Estimated by a model fitted to DFT

formula & functional & remark & work of separation [J/m²] \\
\hline
Cmcm TaB(010) on P42/mnm CrO2(110) & ML-r2SCAN+rVV10 & - & 3.79 \\
cubic Ir(100)/α-W(110) & ML-r2SCAN+rVV10 & - & 7.22 \\
monoclinic TaAs₂(201̄)/orthorhombic BaTiO₃(010) & ML-r2SCAN+rVV10 & this method failed a lab check: work of separation & 0.98 \\
tetragonal Mo₂B(101)/cubic AlSb(110) & ML-r2SCAN+rVV10 & this method failed a lab check: work of separation & 2.55 \\
hexagonal Ti₂AlC(0001)/cubic Ar(111) & ML-r2SCAN+rVV10 & this method failed a lab check: work of separation & 0.17 \\
cubic NaCl(100)/rhombohedral MoS₂(0001) & ML-r2SCAN+rVV10 & - & 0.24 \\
tetragonal V₃B₂(201)/cubic ScPd₃(110) & ML-r2SCAN+rVV10 & - & 4.1 \\
hexagonal Zn(0001)/hexagonal NbAu₂(101̄1) & ML-r2SCAN+rVV10 & - & 2.45 \\
α-Al(110)/cubic Cs₂PtCl₆(110) & ML-r2SCAN+rVV10 & this method failed a lab check: work of separation & 0.46 \\
P63/mmc La(0001) on Pm-3n Nb3Ge(111) & ML-r2SCAN+rVV10 & - & 2.81 \\
hcp Er(101̄0)/trigonal Ta₂C(0001) & ML-r2SCAN+rVV10 & - & 3.5 \\
orthorhombic Y₃Ge₄(001)/trigonal Ta₂C(101̄0) & ML-r2SCAN+rVV10 & - & 3.44 \\
InSe(0001) [P6₃/mmc]/orthorhombic LaOS(110) & ML-r2SCAN+rVV10 & - & 0.38 \\
Fd-3m ZrW2(110) on Pnma Ir2Si(001) & ML-r2SCAN+rVV10 & - & 5.81 \\
orthorhombic RuGa₂(001)/rhombohedral MoS₂(0001) & ML-r2SCAN+rVV10 & - & 0.74 \\
hexagonal MnAs(101̄0)/hexagonal Cr₂AlC(0001) & ML-r2SCAN+rVV10 & - & 3.18 \\
hexagonal Mo₂GaC(0001)/tetragonal Ta₂Si(101) & ML-r2SCAN+rVV10 & - & 4.88 \\
film of Li(110) on AlF₃(112̄0) (rhombohedral trifluoride structure) & ML-r2SCAN+rVV10 & this method failed a lab check: a work of adhesion's change between two substrates & 0.98 \\
CsCl-type PrCd(100)/hexagonal Ti₂AlC(0001) & ML-r2SCAN+rVV10 & - & 2.72 \\
cubic HfRu(111)/fcc Pd(100) & ML-r2SCAN+rVV10 & - & 4.82 \\
P-3m1 Co2AlSi2(0001) on P-62m Pd2Si(0001) & ML-r2SCAN+rVV10 & - & 3.03 \\
monoclinic TaON(100)/rhombohedral BaSiF₆(101̄0) & ML-r2SCAN+rVV10 & - & 0.78 \\
monoclinic ZrTe₃(001)/NaCl-type HoS(100) & ML-r2SCAN+rVV10 & - & 1.01 \\
Fm-3m HfB12(110) on Pm-3m AuZn(110) & ML-r2SCAN+rVV10 & - & 2.89 \\